compound; method; remark; Schottky barrier to the conduction band [eV]
I41md NbP(101) on Pna21 ZnSiN2(120); ML-r2SCAN+rVV10 with HSE06 band edges; this method failed a lab check; 2.15
orthorhombic BaAu2P4(001) with a hexagonal Pm(0001) overlayer; ML-r2SCAN+rVV10 with HSE06 band edges; "this method failed a lab check; 4f levels left out"; 0.24
R3m NiS(11-20) on I41/a BaWO4(001); ML-r2SCAN+rVV10 with HSE06 band edges; this method failed a lab check; 2.88
orthorhombic Sb2Se3(100) with a hexagonal TaB2(10-11) overlayer; ML-r2SCAN+rVV10 with HSE06 band edges; this method failed a lab check; 0.34